Estimates, from a fitted model

compound | ML-estimated band gap [eV]
Nb2Tl3CuTe2.4Se9.6, 0.81
KBiGeSe3.79O0.21, 1.50
K0.6Rb0.4F, 10.21
ScAg3Se3, 0.86
Cs3Zr3Si2Bi3S16, 1.77
Na0.8K0.2Ag2PS4, 2.89
Cu3NbTe3.17Se0.83 [P-43m, cubic], 1.44
SrY2S4, 3.04
Zn0.66Mg0.34WO4, 3.91
NaCu0.27Sn1.73O4, 2.91
CuBiS0.4Se0.6Cl2, 1.23
NaYGeO4, 5.26
Li2HfWO6, 3.89
K2TaTlS4, 2.61
Rb2BaSnS4, 3.30
La2CdSe4, 1.92